Compound & Theory & Remark & Predicted gap with tail states [eV] \\
\hline
a-Al$_{18.3}$Te$_{13.1}$Sc$_{6}$O$_{62.6}$ & ML-DFT (r2SCAN) & a learned potential made the glass & 3.02 \\